# Predictions of a model fitted to DFT for possibly hypothetical materials

formula & symmetry & system & theory & remark & defect formation energy of the +2 charge state for E_F at the valence band edge [eV] \\
\hline
La16GeSi23O72 & Cm & O vacancy, in the growth that favours it most & ML-r2SCAN with HSE06 band edges & further charges may be stable & -4.51 \\
barium aluminum nitride Ba3AlN3 & P2_1/c, No. 14 & nitrogen vacancy (VN), in the growth limit that most favours this defect & ML-r2SCAN with HSE06 band edges & further charges may be stable & -1.36 \\
silver magnesium tin sulfide Ag2MgSnS4 & I-4, No. 82 & nitrogen replacing sulfur (NS), in the growth limit that most favours this defect & ML-r2SCAN with HSE06 band edges & further charges may be stable & 3.93 \\
ZnSiAs2 & I-42d, No. 122 & interstitial silicon (Si_i), in the growth limit that most favours this defect & ML-r2SCAN with HSE06 band edges & further charges may be stable & 2.67 \\
K2SeO3 & P-3, No. 147 & oxygen vacancy (VO), in the growth limit that most favours this defect & ML-r2SCAN with HSE06 band edges & further charges may be stable & -2.38 \\
calcium cadmium oxide CaCd3O4 & P-43m, No. 215 & cadmium-on-calcium antisite defect (CdCa), in the growth limit that most favours this defect & ML-r2SCAN with HSE06 band edges & further charges may be stable & -0.07 \\
TaBe6Zn2Cu3Te12 & C2/c & Te on Cu's site, in the growth that favours it most & ML-r2SCAN with HSE06 band edges & further charges may be stable & 1.86 \\
zinc platinum fluoride ZnPtF6 & R-3, No. 148 & oxygen replacing fluorine (OF), in the growth limit that most favours this defect & ML-r2SCAN with HSE06 band edges & further charges may be stable & 1.32 \\
terbium tantalum oxide TbTaO4 & C2/c, No. 15 & sulfur replacing oxygen (SO), in the growth limit that most favours this defect & ML-r2SCAN with HSE06 band edges & further charges may be stable & -1.36 \\
Y2OSe2 & P2_1/c, No. 14 & arsenic replacing oxygen (AsO), in the growth limit that most favours this defect & ML-r2SCAN with HSE06 band edges & further charges may be stable & 1.01 \\
CaSb2TeS4O2 & I-42d & Sb on Ca's site, in the growth that favours it most & ML-r2SCAN with HSE06 band edges & further charges may be stable & 0.02 \\
BaSb2F12 & P-1, No. 2 & oxygen replacing fluorine (OF), in the growth limit that most favours this defect & ML-r2SCAN+rVV10 with HSE06 band edges & further charges may be stable & -0.80 \\